Machine-learning estimates, not calculations

body-centered cubic K(110) on top of hexagonal close-packed Os(0001) by ML-r2SCAN+rVV10 → work of separation 1.35 J/m2
3C-Ag(111) on top of tetragonal CuGaS2(110) by ML-r2SCAN+rVV10 (remark: this method failed a lab check: work of separation) → work of separation 0.98 J/m2